Predictions of a model fitted to DFT

ML-r2SCAN + SOC run on GaSi3C3N [C2221] finished: bandgap (r2SCAN, SOC included) = 2.2 eV